Estimates, from a fitted model

# ML-estimated volume per atom [Å³]; ML-estimated formation enthalpy [eV/atom]
Ca4MgBi4H6Si2O18 [C2/m, No. 12], 12.08 -2.10
Nb5Hg3, 18.48 0.03
Tl5NiSO2, 22.7 -0.57
AlC3ON9H6, 10.57 -0.18
PGePtAg, 17.19 -0.29
Na2La2TiSiC2O12, 12.40 -2.77
Fe4CuAs10O22, 14.43 -1.40
CsTi2Sb3O12, 14.27 -2.24
Pr6I1.4Br5.6, 32.7 -1.64
CdH5C5NBr2O, 14.00 -0.28
KH6NbO6, 10.41 -1.61
Ir9H8S, 9.66 0.06
RbPH3O4Cl, 14.17 -1.76
LiBrF6, 13.42 -1.45
SrInCd, 29.4 -0.42
Ce6Ge3I5, 34.1 -1.37
DyCu3Ga2 [P6/mmm, No. 191], 15.65 -0.42
YTeBr, 34.1 -1.83
KZnFe2P3S12, 22.7 -0.65
Rb8GaAu3O4, 27.7 -1.03
C2H2RhI, 16.32 -0.01
Zn4V6N12S, 12.49 -0.68
Ba2MgPbS4, 27.0 -1.74
BaEu2Bi2O7, 16.15 -2.56